We used a machine-learned model to estimate what the named method would give for every value below; these are not calculations or measurements. Some random noise has been added.

We consider a lithium substitutional on silicon complexed with gold in an interstitial position (Li(Si)–Au(i)) in zinc-blende Si0.5Ge0.5 (an ordered alloy), for which the surrogate DFT-HSE06 E_bind (neutral defects, energy released on pairing) is 3.1 eV.
The predicted pair binding energy (neutral defects, > 0 is attractive) for the Ga_Ge–Sᵢ complex in diamond-cubic germanium, using surrogate DFT-HSE06, is 0.2 eV.
Going by surrogate DFT-HSE06, the cluster binding energy (isolated neutral vacancy and dopants minus the neutral cluster) for a vacancy with two Be and one Te on neighbouring lattice sites in diamond-cubic Ge should be 3.9 eV.
Entry for a Fe–C defect pair (Fe_i–C_Ge) in zinc-blende SiGe (alloy with ordered site occupancy): surrogate DFT-HSE06 binding energy of the complex for neutral defects (energy released on pairing) = 1.0 eV.
Surrogate DFT-HSE06 puts the binding energy of the added interstitial for an extra Li atom between lattice sites added to the vacancy-centred Se2V cluster in α-Ge (remark: all defects neutral) at 1.37 eV.
In the case of a vacancy whose nearest neighbours include one Zn and three As in diamond-cubic germanium (Fd-3m), the vacancy-dopant cluster binding energy (amount by which the neutral cluster lies below all its isolated neutral parts) from surrogate DFT-HSE06 is 5.6 eV.
Within the surrogate DFT-HSE06 approximation, the binding energy (positive if they attract) (between neutral defects) for the bismuth–copper complex (Bi_Si–Cuᵢ) in diamond cubic Si (Fd3̄m) takes the value about 0.0 eV.
The predicted binding energy (positive if they attract) (between neutral defects) for Ca on Si's site next to Ni on Si's site in diamond cubic Si (Fd-3m), using surrogate DFT-HSE06, is 1.8 eV.
